Surrogate-model predictions

ML-estimated r²SCAN+rVV10 gives cubic RuS2(100) covered by cubic ScAuSn(100) a work of separation W_sep of 1.22 J/m2.
ML-estimated r²SCAN+rVV10 predicts that rhombohedral BaSiF6(11-20) covered by cubic Ir(111) (remark: this method failed a lab check: work of separation) has a work of separation W_sep of 0.4 J/m2.
ML-estimated r²SCAN+rVV10 predicts that I-4 Ni3P(110) on R-3 SbI3(0001) (remark: this method failed a lab check: work of separation) has a work of separation W_sep of 0.6 J/m2.
ML-estimated r²SCAN+rVV10 predicts that Pm-3m YPt3(111) on R-3 CaPtF6(01-12) (remark: this method failed a lab check: work of separation) has a work of separation W_sep of 1.24 J/m2.
ML-estimated r²SCAN+rVV10 gives orthorhombic ThSe2(101) covered by α-NaFeO2-type KBiS2(10-14) a work of separation W_sep of 0.51 J/m2.
ML-estimated r²SCAN+rVV10 gives cubic CdS(110) covered by hexagonal Hf3Al3C5(0001) (remark: this method failed a lab check: work of separation) a work of separation W_sep of 1.72 J/m2.
ML-estimated r²SCAN+rVV10 gives cementite-type Cr3C(011) covered by orthorhombic Ir2Si(001) a work of separation W_sep of 5.03 J/m2.
ML-estimated r²SCAN+rVV10 predicts that hexagonal Re(10-10) covered by α-Ga(100) has a work of separation W_sep of 3.36 J/m2.